# Output of a DFT surrogate (not calculations)

- Ru-terminated RuSi (111) (caesium chloride type) with a Pb (111) overlayer: ML-r2SCAN+rVV10 (remark: this method failed a lab check) interfacial work of adhesion (bounded above by 2γ of the metal) 0.92 J/m^2
- RuAl(110) on CoSi(110) (FeSi structure): ML-r2SCAN+rVV10 (remark: this method failed a lab check) interfacial work of adhesion (bounded above by 2γ of the metal) 3.75 J/m^2
- Pt(001) on TiAl-ended Ti3AlN(001) (antiperovskite structure): ML-r2SCAN+rVV10 (remark: this method failed a lab check) interfacial work of adhesion (bounded above by 2γ of the metal) 4.88 J/m^2
- Ta(110) on In2O3(110) (bixbyite structure): ML-r2SCAN+rVV10 (remark: this method failed a lab check) interfacial work of adhesion (bounded above by 2γ of the metal) 3.29 J/m^2
- Ti-terminated Ti2SC (0001) (211 MAX type) with a Sb (0001) overlayer: ML-r2SCAN+rVV10 (remark: this method failed a lab check) interfacial work of adhesion (bounded above by 2γ of the metal) 0.59 J/m^2
- NbSi2 (11−21) (C40 type) with a Ta (110) overlayer: ML-r2SCAN+rVV10 (remark: this method failed a lab check) interfacial work of adhesion (bounded above by 2γ of the metal) 4.58 J/m^2
- Mo-terminated Mo3Si (110) (A15 type) with an Au (001) overlayer: ML-r2SCAN+rVV10 (remark: this method failed a lab check) interfacial work of adhesion (bounded above by 2γ of the metal) 2.79 J/m^2
- NiAl(110) on TiSi2(111) (C49 structure): ML-r2SCAN+rVV10 (remark: this method failed a lab check) interfacial work of adhesion (bounded above by 2γ of the metal) 2.51 J/m^2